Estimates, from a fitted model

# ML-estimated fundamental band gap [electron volts]; ML-estimated Young's modulus E [GPa]
La4S3O4 (space group Amm2) 2.74 97
Hf₀.₉Ge₀.₁Te₂ 0.33 49.1
Ge1 K2 S4 Zn1 3.44 35.3
Fe1 H1 K2 O11 Si4 3.53 77
Gd3 K1 S5 2.52 68
Ba2 Te4 Zr1 0.47 46.0
Al1.55Ga0.45O3 7.31 324
Ba6 S8 Zr1 (space group Fm3̄m, #225) 2.77 64
Rb1 Sb1 Te3 0.80 21.8
Ca0.8Ba0.2Ce2S4 2.12 87
AgScS2 2.07 71
Al1 Se6 Y3 2.30 71
Ba1 Ga1 I1 O2 4.19 51
K2 Mo3 O16 Se3 3.10 52
Cr9 O18 S6 Si4 V1 2.02 153
Ga1 In1 S9 Sc4 2.16 84
Eu₂Si₀.₇₅Ge₀.₂₅O₄ 2.51 120
CuAlAs2S6 1.76 41.4
GaBiSCl₃.₈F₀.₂ 2.93 23.5
Ba₁.₉₂Eu₀.₀₈SnTe₂S₂ 1.31 34.7
Cu₂.₇₆Zn₀.₂₄N₀.₉₈O₀.₀₅ 1.52 99
Bi1 Cs3 Nb2 Se11 1.26 23.8
Ga₀.₅₆In₀.₄₄P 1.99 108
I1 O7 P5 4.16 27.7